1. InAs0.25P0.75/Hg0.5625Cd0.4375Se0.9375Te0.0625, (110) orientation, at the in-plane lattice constant of InP: ML-HSE06 + SOC (remark: this method failed a lab check) hole barrier from the first layer into the second -0.2 eV